Surrogate-model predictions

{"formula": "polar orthorhombic HfO2", "case": "Zr occupying one Hf site next to a single Be atom replacing Hf", "xc": "surrogate HSE06", "binding energy (attraction positive) for Be_Hf(+1) + Zr_Hf(0) → Be_Hf–Zr_Hf(+1) [eV]": 0.18}